Estimated by a model fitted to DFT

Fm-3m NbC(100) on I4/mcm Ir3Si(001); ML-predicted r2SCAN+rVV10; W_sep 4 J/m²